ML-r2SCAN with HSE06 band edges predicts that the VPt3–GaSb(001) interface (remark: this method failed a lab check) has an n-type Schottky barrier of 0.45 eV. ML-r2SCAN meta-GGA gives Hf5Tl2C3 (space group R-3m, rhombohedral) a ΔEf of -0.82 eV/atom. ML-r2SCAN+rVV10 gives the point defect V_Te[0] in Ba2YAlTe5 (space group Cmc2_1, orthorhombic) (Te-rich) a defect formation energy of 2.86 eV. ML-r2SCAN with HSE06 band edges predicts that the point defect C_N in Mg2SbN3 (space group Cmc2_1, orthorhombic) (remark: further charges may be stable) has a trap level Et − Ev (−/0) of 1.62 eV. ML-r2SCAN meta-GGA predicts that the (112) surface of Zr3GeB (space group Cmcm) has an electron work function of 3.68 eV. ML-r2SCAN meta-GGA gives Sc8Sb (space group P-4m2, tetragonal) a Drude plasma frequency of 1.66 eV. ML-r2SCAN meta-GGA gives ScOs3 (space group Immm, orthorhombic) a ΔEf of -0.16 eV/atom. ML-r2SCAN with HSE06's shift predicts that amorphous Si42Ni41Mg17 oxynitride with 27% N (remark: a learned potential made the glass; this method failed a lab check) has an estimated Tauc gap of 4.06 eV. ML-r2SCAN with HSE06 band edges predicts that ReSi on 6H-SiC(000-1) (remark: this method failed a lab check) has an n-type Schottky barrier of 1.33 eV. ML-DFT (PBEsol) gives LaSmGa2Fe4SiC2 (space group P4mm, tetragonal) a bulk modulus B0 of 146 GPa. ML-DFT (PBEsol) gives a (01-11)-oriented surface of Fe7ZnAl4 (space group P-3m1, trigonal) an electron work function of 4.34 eV. ML-r2SCAN with HSE06 band edges gives the NbNi3–H-terminated diamond(111) interface (remark: this method failed a lab check) an n-type Schottky barrier of 4.57 eV. ML-r2SCAN+U gives Li3Mn2P3O13 (space group Pc) an effective hole mass of 4.5 m₀. ML-r2SCAN meta-GGA predicts that Mo3Ga (space group P4_12_12, tetragonal) has a ΔEf of -0.09 eV/atom. ML-r2SCAN+rVV10 predicts that a neutral Ba vacancy in Ba4LaSe5 (space group I4/mmm) (Ba-rich) has a defect formation energy of 2.85 eV. ML-r2SCAN with HSE06 band edges predicts that PtSn2 on AlGaSb2(001) (remark: this method failed a lab check) has an n-type Schottky barrier of 0.50 eV. ML-r2SCAN+rVV10 predicts that the MnPt(001)/tetragonal GeO2(100) interface (remark: this method failed a lab check) has a work of separation per unit area of 2.16 J/m². ML-r2SCAN meta-GGA predicts that the LaSi–AlP(001) interface has an interfacial energy per unit area (γ_int) of -0.13 J/m². ML-r2SCAN meta-GGA predicts that a (10-12)-oriented surface of Zr2Ga (space group P6_3/mmc, hexagonal) has an electron work function of 3.77 eV. ML-r2SCAN meta-GGA predicts that Gd4RhIn (space group F-43m, cubic) (remark: without LO-TO splitting) has a highest phonon wavenumber at q = 0 (without LO–TO splitting) of 171 cm^-1. ML-r2SCAN meta-GGA predicts that Mg2Zn3F10 (space group P-42m) (at 300 K) has a lattice thermal conductivity κ_pure of isotopically pure material of 5.2 W m-1 K-1. ML-r2SCAN+rVV10 predicts that SrSnOTe (space group Pbcm) has a conduction-band effective mass of 0.46 m₀. ML-r2SCAN meta-GGA gives amorphous TiO2-HfO2-La2O3 (molar ratio 45.1:45.1:9.9) (remark: a learned potential made the glass) a DC dielectric constant of 23.4. ML-DD-RSH-CAM predicts that the point defect V_S in CdS (space group R3m, rhombohedral) (remark: further charges may be stable) has a trap level Et − Ev (−/0) of 3.04 eV.